Machine-learning estimates, not calculations

formula	case	theory	remark	ε(+/2+) − E_v [eV]
α-quartz GeO2	complex formed by interstitial vanadium and germanium-site titanium	surrogate HSE06	shallow levels aren't counted	3.08